{"formula": "Rh₃Zr", "sg": "Pm3̄m, #221", "xc": "ML-r2SCAN", "bulk resistivity at room temperature [μΩ·cm]": 11}
{"formula": "F₆InY", "sg": "P4̄2₁m, #113", "xc": "ML-r2SCAN", "average electron effective mass [m₀]": 0.7}
{"formula": "BaCu₂S₃Sr (011̄2)", "sg": "R3, #146", "case": "from the bulk band edges", "xc": "ML-r2SCAN", "ionization energy [eV]": 3.7}
{"formula": "Mn₁₂Ti₃V (110)", "sg": "I4/mmm, #139", "xc": "ML-LDA", "E_surf [J m⁻²]": 3.1}
{"formula": "Al₀.₅Ga₀.₅As₀.₅Sb₀.₅/InAsP (75% P) heterojunction grown on GaAs(001)", "xc": "ML-HSE06 with spin–orbit coupling", "remark": "this method failed a lab check", "hole barrier from Al₀.₅Ga₀.₅As₀.₅Sb₀.₅ into InAs₀.₂₅P₀.₇₅ [eV]": 0.5}
{"formula": "Au(001) on GeO2(101) (rutile structure)", "xc": "ML-r2SCAN+rVV10 with HSE06 band edges", "n-type barrier height [eV]": 0.6}
{"formula": "ErSn₆V₆ (0001)", "sg": "P6/mmm, #191", "xc": "ML-r2SCAN", "r²SCAN adsorption energy of H [eV]": -1.3}
{"formula": "La2Ag", "sg": "I4/mcm", "case": "(103) surface", "xc": "ML-r2SCAN", "work function [eV]": 3.0}
{"formula": "TaNbGe4", "sg": "P4/mmm", "xc": "ML-r2SCAN, quasi-harmonic to first order", "r²SCAN orientation-averaged coefficient of linear thermal expansion at room temperature [×10⁻⁶ K⁻¹]": 10}
{"formula": "Nb₃B₄ (001)/BaAl₂O₄ (0001) interface", "xc": "ML-r2SCAN+rVV10 with HSE06 band edges", "remark": "this method failed a lab check", "n-type barrier height [eV]": 1.1}
{"formula": "BiBr₆ClNiS₂Sn₃", "sg": "Cc, #9", "xc": "ML-r2SCAN", "ΔEf [eV/atom]": -0.7}
{"formula": "MgO (001)–Mo (110) interface", "xc": "ML-r2SCAN+rVV10 with HSE06 band edges", "n-type barrier height [eV]": 3.1}
{"formula": "CrNdO₆RuSr", "sg": "P2₁, #4", "xc": "ML-r2SCAN", "ΔEf [eV/atom]": -2.6}
{"formula": "Ca3ScRu4", "sg": "P4/mmm", "xc": "ML-r2SCAN", "ΔEf [eV/atom]": 0.0}
{"formula": "GaAs0.625Sb0.375/Zn0.1875Cd0.25Mg0.5625S0.4375Se0.1875Te0.375 on InSb(001)", "xc": "ML-HSE06 with spin–orbit coupling", "remark": "this method failed a lab check", "electron barrier from GaAs₀.₆₂₅Sb₀.₃₇₅ into Zn₀.₁₈₇₅Cd₀.₂₅Mg₀.₅₆₂₅S₀.₄₃₇₅Se₀.₁₈₇₅Te₀.₃₇₅ [eV]": 0.9}
{"formula": "InKSe₄TlY", "sg": "P1, #1", "xc": "ML-r2SCAN", "hole eff. mass [m₀]": 0.7}
{"formula": "Pd(001) on GaN(10−10) (wurtzite structure)", "xc": "ML-r2SCAN+rVV10", "remark": "this method failed a lab check", "ideal work of separation (W_sep) [J m⁻²]": 2.4}
{"formula": "amorphous Fe84Nb16", "xc": "ML-r2SCAN", "remark": "a learned potential made the glass", "ΔEf [eV/atom]": 0.1}
{"formula": "a-HfO₂–Nb₂O₅–La₂O₃ (80.2 mol% HfO₂, 10.8 mol% Nb₂O₅, 9 mol% La₂O₃)", "xc": "ML-r2SCAN+rVV10", "remark": "a learned potential made the glass", "modulus of elasticity [GPa]": 123}
{"formula": "F₁₂Fe₂Mg", "sg": "P1̄, #2", "xc": "ML-r2SCAN+rVV10 and HSE06", "optical dielectric constant": 2.7}
{"formula": "BiCdMg₁₄ (213̄1)", "sg": "P6̄m2, #187", "xc": "ML-r2SCAN", "work function [eV]": 3.7}
{"formula": "CaCuFSe", "sg": "P4/nmm, #129", "xc": "ML-r2SCAN+rVV10", "ΔEf [eV/atom]": -2.3}
{"formula": "a-Nb₂O₅–La₂O₃ (62 mol% Nb₂O₅, 38 mol% La₂O₃)", "xc": "ML-r2SCAN+rVV10", "remark": "a learned potential made the glass", "mass density ρm [g/cm³]": 5.3}
{"formula": "Be₃O₉S₂", "sg": "P2₁/m, #11", "xc": "ML-r2SCAN", "hole eff. mass [m₀]": 6}